Surrogate-model predictions

ferroelectric orthorhombic HfO2, complex of iodine on the oxygen site and a titanium atom occupying a hafnium site by surrogate HSE06 -> binding energy associated with I_O(+1) + Ti_Hf(0) → I_O–Ti_Hf(+1) 0.92 eV
3C-SiC, substitutional P on the Si sublattice paired with a Co interstitial by ML-predicted HSE06 -> binding energy for P_Si(+1) + Co_i(+2) → P_Si–Co_i(+3) -1.18 eV
diamond, F_C-Si_C complex by ML-estimated HSE06 -> binding energy for all-neutral constituents 2.47 eV
β-Ga2O3, Nb_Ga-Sc_Ga complex by surrogate HSE06 -> binding energy (positive if they attract) (between neutral defects) 0.12 eV
zinc-blende ZnSe in F-43m, V_Zn defect paired with a single Ba atom replacing Zn at nearest-neighbour distance by ML-predicted HSE06 -> binding energy of the complex formed via Ba_Zn(0) + v_Zn(-2) → Ba_Zn–v_Zn(-2) 0.49 eV
α-quartz SiO2, Y_Si substitutional defect directly beside Al substituting for Si by surrogate HSE06 -> fixed-charge binding energy for Al_Si(-1) + Y_Si(0) → Al_Si–Y_Si(-1) 0.6 eV
β-Si3N4, Lu_Si-Re_Si pair by ML-predicted HSE06 -> binding energy of the +2 complex 0.59 eV
α-Al2O3, Fe on Al's site next to Li on Al's site by surrogate HSE06 -> complex binding energy with E_F at the valence band's top -0.37 eV
2H-AlN, Nb_Al-V_N pair by ML-predicted HSE06 -> binding energy of the +1 complex 1.7 eV
rutile GeO2, Y on Ge's site next to interstitial Ni by ML-estimated HSE06 -> binding energy for E_F pinned at the conduction band's bottom 0.37 eV
wurtzite GaN, first-neighbour pair formed by Cu occupying one Ga site and a single As atom replacing N by ML-HSE06 -> binding energy evaluated at mid-gap 0.96 eV
zinc-blende GaAs in F-43m, Ta on Ga's site next to interstitial Li by estimated HSE06 -> defect-pair binding energy for Ta_Ga(0) + Li_i(+1) → Ta_Ga–Li_i(+1) 0.19 eV
hafnon (HfSiO4), iron in place of one silicon atom paired with a hydrogen interstitial by surrogate HSE06 -> binding energy, neutral complex from neutral partners 5.26 eV
silicon, extra O atom between lattice sites and one K atom in place of a host Si atom on neighbouring sites by estimated HSE06 -> defect-pair binding energy for K_Si(-1) + O_i(0) → K_Si–O_i(-1) 1.02 eV
h-BN, substitutional Sb on the B site paired with Y on the B sublattice at nearest-neighbour distance by estimated HSE06 -> charge-neutral pair binding energy 0.59 eV
m-ZrO2, nearest-neighbor pair of sulfur substituting for oxygen and a Ca_Zr substitution by ML-HSE06 -> complex binding energy with E_F at mid-gap 0.33 eV